Estimates for ideal, clean interfaces

[ML-estimated r2SCAN+rVV10] P63/mmc TlInS2(0001) on Fd-3m Si(111): ideal work of separation = 0.79 J/m^2
[ML-estimated r2SCAN+rVV10] cubic LaAlO3(110) deposited on GdAlO3(100): ideal work of separation = 3.68 J/m^2
[ML-estimated r2SCAN+rVV10] Nb3Si(100) deposited on LiTl(100): ideal work of separation = 2.04 J/m^2
[ML-estimated r2SCAN+rVV10] Pm-3m Sr3SnO(110) on P-62m TaN(10-11): ideal work of separation = 1.18 J/m^2